Predictions of a model fitted to DFT for real and hypothetical materials

N18H26 [P-1] by ML-r²SCAN+rVV10 shifted to the HSE06 gap → Abbe number 45
Pt5ZnCa3O14 [P321] by ML-r2SCAN meta-GGA → vibrational free energy at 50 K 69 meV atom⁻¹
Ca2BaO3 [P3] by ML-HSE06 hybrid DFT → reflectance R (hν < Eg) 0.09
W(110) on AlF3(11−20) (rhombohedral trifluoride structure) by ML-r²SCAN+rVV10 → interfacial separation 2.1 angstrom